Estimates, from a fitted model

# ML-estimated volume per atom [Å^3]; ML-estimated thermal conductivity [W/(m K)]; ML-estimated enthalpy of formation [eV/atom]; ML-estimated melting point [K]
Cs2KAg2PSe5 | 31 0.295 -0.80 893
LiTl3H2Cl2O5 (P21/c, #14) | 15.0 1.19 -1.04 775
K4AuCoO5 | 18.2 1.60 -1.35 1031
Cs2LiYbCl6 | 29 0.91 -2.45 974
EuNiH3SO7 | 10.2 3.01 -1.84 971
EuPb2 | 31 11.9 -0.59 1161
LiC2N3 | 10.6 8.2 -0.13 641
N2Na8VC3Te4 (P21/c, #14) | 22 1.24 -0.52 885
K2EuPMoO8 | 16.1 2.06 -2.66 1323
SrMg3(SiSe3)4 | 25 1.01 -1.04 1084
Cd3Cu3As4O16 (P21/c, #14) | 12.7 3.19 -1.36 1262
Y3Fe2Al3O12 | 11.1 6.4 -3.21 1973
Ta0.9Nb0.1As2 | 17.7 7.8 -0.54 1881
Sm2AlCo2 | 19.6 4.83 -0.29 1152
HfH7BaCs4F5 | 19.5 0.91 -1.83 831
NdNb0.8Ni1.2P2 | 16.4 11.0 -1.17 1909
RbNdI4O12 | 16.7 0.89 -1.04 888
KSiF3 | 17.3 1.68 -3.01 520
NaPW0.97Ti0.03O6 (P21/c) | 12.8 2.60 -2.38 1193
Sr2Zn2Al6O13 | 12.8 2.72 -3.16 1941
Ir0.8Pt0.2 | 14.3 85 0.05 2373
Cs3Rb3Nb8P5O35 | 15.3 1.51 -2.71 1447
MgTi3H7NO7 | 9.1 2.19 -1.85 1005
Ta2Cu4WO12 | 11.9 2.52 -1.93 1583